ML estimates for materials that may not exist (not first-principles results)

Y6AlS4 (Cmcm), neutral V_Al center, aluminum chemical potential at its upper limit; ML-r²SCAN; energy of formation 2.08 eV
LaSc3Co4O12 (Im-3), neutral V_O center, oxygen chemical potential at its upper limit; ML-r²SCAN; energy of formation 3.87 eV
Ag2HgAsSe3S (Cm), neutral V_Ag center, silver chemical potential at its upper limit; ML-r²SCAN; energy of formation 0.44 eV
Ti5GeN4 (P6_3/mmc), neutral V_Ge center, germanium chemical potential at its upper limit; ML-r²SCAN; energy of formation 1.04 eV
Ta4ZrN6 (Cmcm), neutral V_N center, nitrogen chemical potential at its upper limit; ML-r²SCAN; energy of formation 2.65 eV
Ti12ZnAl3 (P4/mmm), neutral V_Al center, aluminum chemical potential at its upper limit; ML-r²SCAN; energy of formation 3.68 eV
AcPt (Cmcm), neutral V_Pt center, platinum chemical potential at its upper limit; ML-r²SCAN; energy of formation 2.61 eV
Ni3SbN (Pm-3m), neutral V_N center, nitrogen chemical potential at its upper limit; ML-GGA-PBEsol; energy of formation -0.23 eV
Rb2Al2W3TeO16 (P2), neutral V_O center, oxygen chemical potential at its upper limit; ML-r²SCAN; energy of formation 1.72 eV
Sr2ZrO4 (I4/mmm), neutral V_O center, oxygen chemical potential at its upper limit; ML-PBE0; energy of formation 6.40 eV
Nb5GaP2 (I4/mcm), neutral V_P center, phosphorus chemical potential at its upper limit; ML-r²SCAN; energy of formation 3.92 eV
CaScAu2 (P4/mmm), neutral V_Au center, gold chemical potential at its upper limit; ML-r²SCAN; energy of formation 1.81 eV
Rb3Lu3S2Se4 (C2/m), neutral V_Se center, selenium chemical potential at its upper limit; ML-r²SCAN; energy of formation 4.94 eV
Mg2ZnSi2 (P-1), neutral Zn vacancy, Zn-rich; ML-r²SCAN; energy of formation 0.41 eV
Al4(N2O6)3 (C2), neutral V_Al center, aluminum chemical potential at its upper limit; ML-r2SCAN+rVV10; energy of formation 11.08 eV
NiSnAsTe (R3m), neutral Sn vacancy, Sn-rich; ML-r²SCAN; energy of formation 1.19 eV
Y3Mn3B2MoO12 (P2_1), neutral V_Mn center, manganese chemical potential at its upper limit; ML-r²SCAN; energy of formation 1.86 eV
HfNb5C6 (C2/m), neutral C vacancy, C-rich; ML-r²SCAN; energy of formation 0.22 eV
AgGaSe2 (I-42d), neutral Ga vacancy, Ga-rich; ML-r2SCAN+rVV10; energy of formation 3.72 eV
BiLa3S6 (F222), neutral S vacancy, S-rich; ML-r²SCAN; energy of formation 2.61 eV
Cs4SrTe2O9 (P-3m1), neutral V_O center, oxygen chemical potential at its upper limit; ML-r²SCAN; energy of formation 2.03 eV
Zn2CdS3 (Cc), neutral V_S center, sulfur chemical potential at its upper limit; ML-r2SCAN+rVV10; energy of formation 3.31 eV
Zr4Sc4Ge3BiTe4 (P2), neutral Te vacancy, Te-rich; ML-r2SCAN+rVV10; energy of formation 4.09 eV
VTaO5 (C2/c), neutral O vacancy, O-rich; ML-r2SCAN+U; energy of formation 4.09 eV
Y3WH7 (C2/c), neutral H vacancy, H-rich; ML-r²SCAN; energy of formation 1.34 eV
Cu2TeMoRu2O12 (I4mm), neutral V_O center, oxygen chemical potential at its upper limit; ML-r²SCAN; energy of formation 1.68 eV
zinc ferrite (Imma), neutral V_Zn center, zinc chemical potential at its upper limit; ML-r2SCAN+U; energy of formation 4.99 eV
Cs4Na3LaAu8 (Pm), neutral V_Na center, sodium chemical potential at its upper limit; ML-r²SCAN; energy of formation 0.94 eV
Hf2ZrRh (P4/mmm), neutral V_Rh center, rhodium chemical potential at its upper limit; ML-r²SCAN; energy of formation 2.78 eV
Sr4Hf3O10 (I4/mmm), neutral V_O center, oxygen chemical potential at its upper limit; ML-r²SCAN; energy of formation 6.76 eV
Zr7Ti22TaMo3O33 (Cm), neutral V_O center, oxygen chemical potential at its upper limit; ML-r²SCAN; energy of formation 5.01 eV
Ni3Cu4Zn (C2/m), neutral Ni vacancy, Ni-rich; ML-r²SCAN; energy of formation 1.03 eV